{"formula": "SrSn0.25Ti0.75O3/SrGeO3 on SrZr0.5Hf0.5O3(001)", "xc": "an ML model of a dielectric-dependent hybrid with spin–orbit coupling", "remark": "this method failed a lab check", "conduction-band edge of SrGeO₃ above that of SrSn₀.₂₅Ti₀.₇₅O₃ [eV]": -1.43}
{"formula": "junction between β-Al₀.₂₅In₀.₅Ga₁.₂₅O₃ and β-AlₓIn₁₋ₓGaO₃ (x = 0.5) grown on β-Al₀.₇₅In₀.₂₅GaO₃(001)", "xc": "an ML model of a dielectric-dependent hybrid with spin–orbit coupling", "remark": "this method failed a lab check", "conduction-band edge of β-Al₀.₅In₀.₅GaO₃ above that of β-Al₀.₂₅In₀.₅Ga₁.₂₅O₃ [eV]": 0.16}